Q: What does ML-r2SCAN meta-GGA give for ZnSbF₅ [C2/c]?
A: The widest phonon gap is 2 cm-1.

Q: What does ML-r2SCAN meta-GGA give for GaMn₄B₂P [P6̄m2]?
A: The states at Fermi level is 0.320 per eV per atom.